Estimated by a model fitted to DFT

Calculations on C on O's site next to interstitial Be in alpha-Al2O3 [R-3c] with ML-estimated hybrid DFT (HSE06) (remark: shallow levels aren't counted) yield a transition level above valence band (+2/+1) of 2.2 eV.
Calculations on a pair made of an O-on-Hf antisite and substitutional W on the Hf site in ferroelectric orthorhombic HfO₂ with ML-predicted hybrid DFT (HSE06) (remark: shallow levels aren't counted) yield a transition level above valence band (-5/-6) of 5.52 eV.
With estimated hybrid DFT (HSE06), we obtain for a pair made of substitutional As on the Si site and interstitial Si in alpha-quartz SiO₂ (remark: shallow levels aren't counted) a transition level above valence band (-1/-2) of 7.56 eV.